Estimated by a model fitted to DFT

Q: What does ML-predicted r2SCAN give for the -6 state of the Ba_Zr-V_Zr pair in ZrO2 in P21/c (monoclinic)?
A: The energy barrier for diffusion (excluding formation) is 2.98 eV.

Q: What does ML-predicted HSE06 give for C on Si's site next to Ru on Si's site in 4H-SiC in P63mc?
A: The binding energy evaluated at mid-gap is 0.36 eV.

Task: estimate the ML-predicted r2SCAN result for the Mn interstitial carrying total charge +2 in α-Al2O3.
Answer: hopping barrier for long-range diffusion 3.51 eV

Task: estimate the surrogate HSE06 result for the N_O-C_i pair in bixbyite In2O3.
Answer: binding energy (positive if they attract) (N_O(-1) + C_i(+2) → N_O–C_i(+1)) 2.35 eV